Surrogate-model predictions

monoclinic ZrO2, complex of C at an O site and a Zn atom occupying a Zr site; ML-predicted HSE06; stabilization energy of the pair in C_O(+6) + Zn_Zr(-2) → C_O–Zn_Zr(+4): 3.83 eV
α-quartz SiO2, nearest-neighbour pair of the Si-on-O substitution and the Si vacancy; ML-predicted HSE06; energy gain upon Si_O(0) + v_Si(0) → Si_O–v_Si(0): 9.44 eV
wurtzite GaN, nearest-neighbor pair of a vacant Ga site and a Te atom occupying a N site; ML-HSE06 (remark: shallow levels aren't counted); thermodynamic charge transition level (+1/0) from the valence band: 1.35 eV
3C-SiC, +1 state of the interstitial Ti atom; surrogate HSE06; diffusion barrier: 2.18 eV
bixbyite In2O3 (Ia-3), nearest-neighbor pair of a hydrogen interstitial and iron at an indium site; estimated HSE06; association energy for Fe_In(-1) + H_i(+1) → Fe_In–H_i(0): 0.79 eV
cubic BN, nearest-neighbor pair of silicon substituting for nitrogen and a P_N substitution; estimated HSE06; binding energy (positive if they attract) (P_N(+1) + Si_N(+2) → P_N–Si_N(+3)): 1.04 eV
beta-Ga2O3, first-neighbour pair formed by one F atom in place of a host O atom and a single Na interstitial; surrogate HSE06; binding energy evaluated at the conduction band's bottom: -0.34 eV
germanium, V_Ge-Ni_i complex; ML-estimated HSE06; reaction energy gain for v_Ge(-1) + Ni_i(0) → v_Ge–Ni_i(-1): 1.34 eV
HfO2 (Pca21), N_O-Co_i complex; ML-estimated HSE06 (remark: shallow levels aren't counted); transition level above valence band (+1/0): 3.16 eV
θ-Al2O3, La on the Al sublattice and Li on the Al sublattice side by side; ML-estimated HSE06 (remark: shallow levels aren't counted); ε(0/-1) above the valence band maximum: 1.61 eV
tetragonal SrTiO3, P on the Ti site next to Si in place of one Sr atom; ML-HSE06; binding energy for E_F pinned at the conduction band's bottom: 0.22 eV
bulk 2H-WS2, complex of a C atom occupying a S site and C substituting for W; ML-HSE06 (remark: shallow levels aren't counted); distance of the -1/-2 level below the conduction band: 0.43 eV
zircon-type HfSiO4, complex of a vacancy on the Si sublattice and Sc occupying one Si site at nearest-neighbour separation; estimated HSE06; binding energy (positive if they attract) (Fermi level at the valence band's top): 0.99 eV
beta-Si3N4, nearest-neighbor pair of a Zr atom occupying a Si site and an Al atom occupying a Si site; ML-estimated HSE06 (remark: shallow levels aren't counted); -2/-3 level relative to the VBM: 5.49 eV
MoS2 (P63/mmc), Al_i^+3, bulk 2H; surrogate r2SCAN; migration barrier: 1.26 eV
Cu2O (Pn-3m), nearest-neighbour configuration of the Ag_Cu substitutional defect and Nb at a site normally held by Cu; surrogate HSE06 (remark: shallow levels aren't counted); thermodynamic +2/+1 level above the valence band: 1.09 eV
zinc-blende GaAs, interstitial lithium next to an extra, interstitial manganese atom; surrogate HSE06; Fermi-level-dependent binding energy at the valence band's top: -0.45 eV
AlN (P63mc), Te migration by the interstitial mechanism, wurtzite, charge 0; ML-predicted r2SCAN; migration enthalpy: 1.47 eV
CaF2 (Fm-3m), Si hopping via vacancies, fluorite-type, on Ca's site, paired with a vacancy of Ca, charge 0; ML-r2SCAN; migration energy: 1.99 eV
rutile TiO2 (P42/mnm), nearest-neighbour pair of the B-on-Ti substitution and a single Si atom replacing Ti; surrogate HSE06 (remark: shallow levels aren't counted); thermodynamic charge transition level (0/-1) from the valence band: 0.58 eV
rutile GeO2 (P42/mnm), Lu on Ge's site next to N on O's site; ML-HSE06 (remark: shallow levels aren't counted); (+2/-1) level measured from the valence band maximum: 1.12 eV
wurtzite ZnO, Al_Zn-Cu_i pair; ML-estimated HSE06 (remark: shallow levels aren't counted); CBM-referenced depth of ε(+3/+2): 2.19 eV
diamond, nearest-neighbour configuration of the Ni interstitial and the As-on-C substitution; ML-estimated HSE06 (remark: shallow levels aren't counted); distance of the 0/-1 level below the conduction band: 0.66 eV
diamond cubic silicon (Fd-3m), pair made of a copper interstitial and a vanadium interstitial; ML-HSE (remark: shallow levels aren't counted); trap level Et − Ev (+2/+1): 0.48 eV